Surrogate-model predictions

film of hexagonal WC(11-20) on B35 CoSn(10-10)
functional: ML-r2SCAN+rVV10
separation work: 3.7 J m-2

film of cubic CoGa(110) on orthorhombic Sr2PdO3(001)
functional: ML-r2SCAN+rVV10
remark: this method failed a lab check: work of separation
separation work: 0.9 J m-2

C2/c MgGeO3(110) on P42/nmc ZrO2(001)
functional: ML-r2SCAN+rVV10
separation work: 1.1 J m-2

film of β-Li3Sb(100) on cubic CeO2(110)
functional: ML-r2SCAN+rVV10
separation work: 1.8 J m-2

film of cubic GaP(100) on tetragonal Cu2ZnGeSe4(001)
functional: ML-r2SCAN+rVV10
separation work: 1.4 J m-2

film of hexagonal MoC(10-10) on tetragonal Zr2Ni(101)
functional: ML-r2SCAN+rVV10
separation work: 4.7 J m-2

film of hexagonal PtSb(10-10) on CsCl-type VTc(111)
functional: ML-r2SCAN+rVV10
separation work: 3.1 J m-2

film of monoclinic YTaO4(010) on trigonal La2O3(0001)
functional: ML-r2SCAN+rVV10
separation work: 1.4 J m-2

C-terminated W2C(110) (ζ-Fe2N type) with a Pd(001) overlayer
functional: ML-r2SCAN+rVV10
remark: this method has passed no lab check, and failed one on pairs that react
ideal work of separation (W_sep): 3.6 J m-2

film of orthorhombic Pd7Se4(010) on tetragonal Ti5Se4(110)
functional: ML-r2SCAN+rVV10
separation work: 1.6 J m-2

film of pyrite-type PdAs2(111) on tetragonal TiAl(001)
functional: ML-r2SCAN+rVV10
separation work: 4 J m-2

film of cubic LaPb3(100) on cubic Ca3SnO(110)
functional: ML-r2SCAN+rVV10
remark: this method failed a lab check: work of separation
separation work: 1 J m-2

Amm2 BaTiO3(100) on P42/ncm AuBr(001)
functional: ML-r2SCAN+rVV10
separation work: 0.5 J m-2

film of hexagonal Cr2AlC(0001) on B1 HoN(100)
functional: ML-r2SCAN+rVV10
remark: this method failed a lab check: work of separation
separation work: 2.9 J m-2

film of NaCl-type InTe(111) on tetragonal TiGa3(112)
functional: ML-r2SCAN+rVV10
separation work: 1.1 J m-2

film of tetragonal Sn(110) on monoclinic As2Te3(201)
functional: ML-r2SCAN+rVV10
remark: this method failed a lab check: work of separation
separation work: 0.5 J m-2